Estimated by a model fitted to DFT

Within ML-predicted HSE06, a pair made of tellurium at the nitrogen position and scandium at the gallium position in GaN (gallium(III) nitride) (remark: shallow levels aren't counted) is found to have a transition level above valence band (+2/+1) of 0.31 eV.
Within ML-predicted HSE06, a pair made of strontium at the indium position and beryllium at the indium position in bixbyite indium sesquioxide (remark: shallow levels aren't counted) is found to have a transition level above valence band (0/-1) of 1.52 eV.